a-HfO2 covered by PbV by ML-DFT-r2SCAN (remark: a learned potential made the glass; this method failed a lab check) -> effective work function 4.11 eV